A fitted model's guesses for known or invented materials (not calculations):

CuN10 (P-1, no. 2) was studied in ML-r2SCAN+rVV10, where its electron density of states mass equals 13.5 m_e.

Within ML-r²SCAN, KNb13O33 (C2/m) is found to have an electron density of states mass of 1.48 m_e.

Within ML-r²SCAN, Be3LiNaO4 (P-1, no. 2) is found to have an electron density of states mass of 0.55 m_e.

Within ML-r²SCAN, F6ScTl3 (P21/c, no. 14) is found to have an electron density of states mass of 1.27 m_e.

Within ML-r²SCAN, Ba3Na5Sr2Ag5H20 (P3m1) is found to have an electron density of states mass of 1.48 m_e.

Within ML-r²SCAN, O4RuSb (Pnna, no. 52) is found to have an electron density of states mass of 4.9 m_e.

Within ML-r2SCAN+U, F6RaSrV (P-31c, no. 163) is found to have an electron density of states mass of 0.42 m_e.

Within ML-r2SCAN+rVV10, H13Pt2C13NO3 (Cc, no. 9) is found to have an electron density of states mass of 5.3 m_e.

C14H18N4S2 (P-1, no. 2) was studied in ML-r2SCAN+rVV10, where its electron density of states mass equals 4.9 m_e.

Within ML-r²SCAN, InMn2Rh3Se8 (R-3m, no. 166) is found to have an electron density of states mass of 0.70 m_e.

C20H16In2N4O21V8 (P-1) was studied in ML-r2SCAN+rVV10, where its electron density of states mass equals 9.8 m_e.

Within ML-r2SCAN+U, Re3V16O32 (P1) is found to have an electron density of states mass of 9.2 m_e.

Ca4Cu16S3Te9 (P1, no. 1) was studied in ML-r²SCAN, where its electron density of states mass equals 0.65 m_e.

Mg6NiTe8V (P4/mmm, no. 123) was studied in ML-r2SCAN+U, where its electron density of states mass equals 2.33 m_e.

Within ML-r2SCAN+U, Fr3O8V3 (P-3m1, no. 164) is found to have an electron density of states mass of 14.4 m_e.

LaBi3O6 (C2) was studied in ML-r2SCAN+rVV10, where its electron density of states mass equals 1.24 m_e.

B8Fr2H32LuTm (P-6m2, no. 187) was studied in ML-r²SCAN, where its electron density of states mass equals 5.0 m_e.

Within ML-r2SCAN+rVV10, As2F4Sn (P-1, no. 2) is found to have an electron density of states mass of 1.88 m_e.

Within ML-r2SCAN+rVV10, Ag4Cs10Te10Zr (P-1, no. 2) is found to have an electron density of states mass of 3.1 m_e.

Within ML-r2SCAN+U+rVV10, Br6Rb2TiTl (P-1, no. 2) is found to have an electron density of states mass of 3.3 m_e.

Within ML-r²SCAN, NbO15Sr3U2Zn3 (P41, no. 76) is found to have an electron density of states mass of 28 m_e.

Within ML-r2SCAN+rVV10, Pb4SnTeS4 (R3m) is found to have an electron density of states mass of 0.30 m_e.

Within ML-r2SCAN+rVV10, AlCaSe4Yb (Pnma, no. 62) is found to have an electron density of states mass of 11.2 m_e.

Sr3MgMn2O8 (R3m) was studied in ML-r2SCAN+U, where its electron density of states mass equals 3.8 m_e.

Cs8GeS16Zn11 (P1, no. 1) was studied in ML-r²SCAN, where its electron density of states mass equals 1.21 m_e.

O7TiW2 (Pnna, no. 52) was studied in ML-r2SCAN+U+rVV10, where its electron density of states mass equals 2.03 m_e.

Within ML-r²SCAN, CsIO6Sr2 (P21/c, no. 14) is found to have an electron density of states mass of 0.60 m_e.

Within ML-r2SCAN+U, Ba4O19V4 (P1, no. 1) is found to have an electron density of states mass of 14.8 m_e.

BiBr3O3Sr3 (Pnma, no. 62) was studied in ML-r²SCAN, where its electron density of states mass equals 7.2 m_e.

Within ML-r2SCAN+rVV10, Cl3CsEu (Cmcm, no. 63) is found to have an electron density of states mass of 0.41 m_e.

CsHoS4Si (P212121, no. 19) was studied in ML-r2SCAN+rVV10, where its electron density of states mass equals 3.0 m_e.

Within ML-r²SCAN, Na2LaPH4 (Pc) is found to have an electron density of states mass of 1.44 m_e.